monoclinic Ti4W2Al3C3 (C2/c, monoclinic) was studied in ML-DFT (r2SCAN), where its bare plasma frequency ωpl equals 3.0 eV. Within ML-DFT (r2SCAN), tetragonal Co2ZnGa3 (P4/mmm, tetragonal) is found to have a bulk modulus K of 133 GPa.